Values estimated by a neural network for possibly hypothetical materials.

With ML-r²SCAN+U, we obtain for AgMn(SO4)2 [C2/m] a mean electron mass of 5.8 electron masses.

With ML-r²SCAN+rVV10 with HSE06 band edges, we obtain for Fm-3m Cu(100) on P-3m1 Ge2Sb2Te5(0001) (remark: this method failed a lab check) an electron barrier of -0.03 eV.

Calculations on melt-quenched amorphous Fe0.74Mo0.05B0.02P0.19 with ML-r²SCAN (remark: a learned potential made the glass; the modulus is about 15% above a fully relaxed glass's) yield a Young's modulus of 150 GPa.

With ML-r²SCAN, we obtain for Mg15CoTi16O48 [No. 1] an energy of formation of -3.18 eV per atom.

Calculations on Cr3Ge4Te10Pb2Se2 [No. 62] with ML-r²SCAN+rVV10 yield a bulk modulus of 36.2 GPa.

With ML-r²SCAN, we obtain for Hf2Pd9Al [No. 123] a predicted band gap of 0.00 eV.

With an ML model of a dielectric-dependent hybrid + spin-orbit coupling, we obtain for LaSc0.5Al0.5O3/Bi0.5Y0.5ScO3, coherently strained to (001)-oriented NaNbO3 (remark: this method failed a lab check) an electron barrier from the first layer into the second of -1.23 eV.

Calculations on glassy Zr0.66Ba0.34O1.66 with ML-r²SCAN (remark: a learned potential made the glass) yield a static dielectric constant of 18.8.

Calculations on Al0.9375Ga0.0625As0.3125Sb0.6875/InSb0.25As0.75, coherently strained to (001)-oriented InP with ML-HSE06 + spin-orbit coupling (remark: this method failed a lab check) yield a hole barrier from the first layer into the second of -0.27 eV.

With ML-r²SCAN, we obtain for PtCu5Zn6 [No. 71] a plasma frequency of 7.81 eV.

With ML-r²SCAN, we obtain for the (010) surface of ScSe5 [P-1] a surface energy of 0.09 J/m².

With ML-r²SCAN, we obtain for yttrium tantalate (YTaO4) [No. 13] a mean electron mass of 1.90 electron masses.

Calculations on TiAl3 on β-Ga2O3(-201) with ML-r²SCAN with HSE06 band edges (remark: this method failed a lab check) yield an electron barrier of -0.35 eV.

Calculations on VW2Fe5B2 [No. 127] with ML-r²SCAN yield a plasma frequency of 2.51 eV.

With ML-r²SCAN+U, we obtain for GaTi3O6 [No. 5] a predicted band gap of 0.78 eV.

Calculations on the Mo(110)/La-terminated X1 oxyorthosilicate-type La2SiO5(010) interface with ML-r²SCAN+rVV10 with HSE06 band edges yield an electron barrier of 1.98 eV.